1. NaCaNbO<sub>4</sub> in Cmcm, No. 63: ML-r2SCAN energy separation to the next conduction band 0.3 eV
2. K<sub>3</sub>Sr<sub>2</sub>PaO<sub>6</sub> in C222<sub>1</sub>, No. 20: ML-r2SCAN+rVV10 energy separation to the next conduction band 0.1 eV